Estimated by a model fitted to DFT

formula, symmetry, system, functional, result
Al2O3, C2/m, "Se_O bound to a nearest-neighbour O vacancy with charge 0, θ-phase", ML-predicted r2SCAN, migration barrier 4.26 eV
Si, Fd-3m, "Ca migration by the vacancy mechanism, diamond-cubic, on Si's site, paired with a vacancy of Si, charge 0", surrogate r2SCAN, rate-limiting migration barrier 2.17 eV
bcc Ta, -, Cl substituting Ta and migrating via a Ta vacancy, surrogate r2SCAN, energy barrier for diffusion (excluding formation) 1.07 eV
CdTe, F-43m, "Si_Cd + V_Cd complex with charge -2, zinc-blende", ML-predicted r2SCAN, migration barrier 1.66 eV
wurtzite ZnO, -, Cr_int in the +1 charge state, estimated r2SCAN, migration barrier 0.82 eV
LaAlO3, -, "Bi_i carrying total charge +3, rhombohedral", estimated r2SCAN, long-range migration barrier 1.8 eV
monoclinic HfO2, -, Mg in interstitial configuration in the 0 charge state, ML-r2SCAN, migration barrier 2.21 eV
ZrO2, P21/c, "mobile interstitial Si in charge state 0, monoclinic", ML-estimated HSE06, hopping barrier for long-range diffusion 2.2 eV
SnO2, P42/mnm, "vacancy-mediated Ba diffusion, rutile, on Sn's site, paired with a vacancy of Sn, charge -6", surrogate r2SCAN, migration barrier 2.84 eV
ZnTe, -, "S(i) in charge state -2, zinc-blende", ML-predicted r2SCAN, hopping barrier for long-range diffusion 1.24 eV
"hafnon, HfSiO4", -, interstitial Ru in the 0 charge state, surrogate HSE06, long-range migration barrier 0.84 eV
fluorite-type NiSi2, -, S on Si moving with a neighbouring V_Si, ML-estimated r2SCAN, migration barrier 1.48 eV